Surrogate-model predictions

At the estimated hybrid DFT (HSE06) level, C on Ga's site next to Nb on Ga's site in zinc-blende GaP [F-43m] shows a binding energy of the complex (energy cost of separating the pair) for C(Ga)[+1] + Nb(Ga)[+2] -> (C(Ga)-Nb(Ga))[+3] of -0.4 eV. At the ML-hybrid DFT (HSE06) level, Si-site Be neighboring C-site Al in 3C-SiC (remark: shallow levels aren't counted) shows a charge-state transition level (0/-1) referenced to the VBM of 1.34 eV.